Learned estimates of DFT results for real and hypothetical materials (not first-principles results)

non-crystalline La0.55Si0.31Ti0.14O0.674N0.701 | ML-r2SCAN with HSE06's shift (remark: a learned potential made the glass; this method failed a lab check) | predicted Tauc gap 3.3 eV
C4H9NO (P2_1/c, monoclinic), calculated at 300 K | ML-DFT-r2SCAN | lattice thermal conductivity κ_pure of isotopically pure material 1.9 W/m-K
F-43m CdS (111)A/P6_3mc InN (11-20) junction | ML-r2SCAN+rVV10 (remark: this method failed a lab check) | ideal work of separation 1.3 J/m2
amorphous Ge26Si32Sb9Te33 | ML-r2SCAN+rVV10 (remark: a learned potential made the glass) | density 4.7 g/cm³
non-crystalline Al0.6Y0.2Si0.2O0.938N0.441 | ML-DFT-r2SCAN (remark: a learned potential made the glass) | static relative permittivity εr 11
amorphous SiO2/HfO2 with an oxide layer of 75% Mo and 25% Gd | ML-DFT-r2SCAN (remark: a learned potential made the glass; this method failed a lab check; the HfO2 is largely crystalline) | threshold voltage shift -0.27 V
Y2Ni4RhGe3 (I212121) | ML-DFT-r2SCAN | predicted electronic band gap 0.0 eV
Lu5Tl3 (P6_3/mcm, hexagonal) | ML-DFT-r2SCAN | formation energy from the elements -0.4 eV per atom
Ti3Mn16AlSi7 (P2_12_12_1, orthorhombic), (001) surface plane | ML-DFT-r2SCAN | work function Φ 4.1 eV
Au (111) on a LaInO3 (010) substrate | ML-r2SCAN+rVV10 with HSE06 band edges | electron Schottky barrier 2.6 eV
NaSiB6 (Imma, orthorhombic), (010) surface plane | ML-r2SCAN+rVV10 | valence band maximum below the vacuum level 4.0 eV
amorphous Ba15As4Se55Te26 | ML-r2SCAN+rVV10 (remark: a learned potential made the glass) | density 5.1 g/cm³